Surrogate-model predictions for known or invented materials (not simulated directly).

| Crystal | Symmetry | Case | Functional | Remark | Result |
|---|---|---|---|---|---|
| orthorhombic Ba₃Cu₂Zn₉ | Immm | - | ML-r²SCAN | - | ħω_p 3.6 eV |
| monoclinic Ga₃F₈ | C2/c | (111̄) surface, from the bulk band edges | ML-HSE | - | valence band maximum below the vacuum level 9.2 eV |
| P63/mcm Mn5Ge3(10-10) on P-4m2 AlInP2(100) [zincblende (110)] | - | - | ML-r²SCAN+rVV10 with HSE06 band edges | this method failed a lab check | electron barrier height 0.9 eV |
| amorphous Bi23Sb7Se65Te5 | - | - | ML-r²SCAN with HSE06's shift | a learned potential made the glass; this method failed a lab check | estimated Tauc-plot optical bandgap 1.2 eV |
| Ni5Cu2Sn | I4/mmm | (001) surface | ML-r²SCAN | - | electron work function 4.5 eV |
| hexagonal Mo₂GaC(0001) contact on tetragonal Ca₄P₂O(101) | - | - | ML-r²SCAN+rVV10 with HSE06 band edges | this method failed a lab check | electron barrier height 0.3 eV |
| tetragonal CaYO₂ | P4/mmm | (110) surface | ML-GGA-PBEsol | - | electron work function 2.6 eV |
| cubic Pt(100) contact on hexagonal BeO(101̄0) | - | - | ML-r²SCAN+rVV10 with HSE06 band edges | this method failed a lab check | electron barrier height 5.6 eV |
| cubic BiPtSe₃O | F4̄3m | O diffusion via vacancies, path: the easiest | ML-r²SCAN on a learned potential's paths | - | diffusion energy barrier 1.2 eV |
| Pt(001)/Sr₂TiO₄(001) stack | - | - | ML-r²SCAN+rVV10 | this method failed a lab check | interfacial work of separation 1.5 J m⁻² |
| tetragonal LaSc₅Rh₄ | P4/mmm | - | ML-r²SCAN | - | shear modulus of elasticity 42 GPa |
| monoclinic CaCd₂Se₃ | Cc | - | ML-r²SCAN+D4 | - | K_0 44 GPa |